Q: What does ML-r2SCAN give for BaSrZr5Ti5O22 (Cmcm, no. 63)?
A: The high-frequency dielectric constant ε∞ (r2SCAN) is 4.7.

Task: estimate the ML-r2SCAN result for Na3HSe (Pm-3m).
Answer: high-frequency relative permittivity 3.7

Task: estimate the ML-r2SCAN result for Na4MgCl6 (R-3c, no. 167).
Answer: high-frequency dielectric constant ε∞ (r2SCAN) 2.5

Q: What does ML-HSE06 give for CaPO3 (R3, no. 146)?
A: The high-frequency relative permittivity is 2.6.

Q: What does ML-HSE06 give for Sr2CaAs2Pd3O10 (Fmmm, no. 69)?
A: The high-frequency relative permittivity is 4.2.

Q: What does ML-HSE06 give for Zn7Hg2Te9 (Pmc21, no. 26)?
A: The high-frequency relative permittivity is 8.0.

Task: estimate the ML-r2SCANh result for Er2Be2SiO7 (P-421m).
Answer: high-frequency relative permittivity 3.3

Task: estimate the ML-HSE06 result for Rb2Cd3(P2O7)2 (P-1, no. 2).
Answer: high-frequency relative permittivity 2.6